Estimates, from a fitted model

Each compound, then its ML-estimated stiffness coefficient C44 [GPa]
Ti0.28V0.72 | 38.4
Tb0.75Y0.25P | 53
Mo3Sb4.25Te2.75 | 69
Co5Si | 77
HfN0.679O0.291 | 130
CeTiIn3Pt3 | 49.0
RbBaBrCl2 | 7.1
Mg0.97Mn0.03H2O2 | 22.2
P2W5Ge | 117
Sr0.94Ba0.06 | 9.2
Mg0.068Al2Zn0.74Fe0.18Co0.012O4 | 142
Mo0.97V0.03S2 | 16.9
GdSi2 | 47.9
Mg0.3Fe0.7O | 71
Sc4Ga2Se2O7 | 49.9
MgMn3O7 | 30.8
F2 | 1.66
Al0.39Sc0.61N | 151
Fe2.725Zn0.2Ca0.081Mg0.069Al1.9Si3O12 | 93
MnRbAu2 | 13.3
N4ScSn | 124
Li3TbGe2O7 | 51
Bi0.9Y0.1 | 13.4
K0.4Li1.6O | 31.5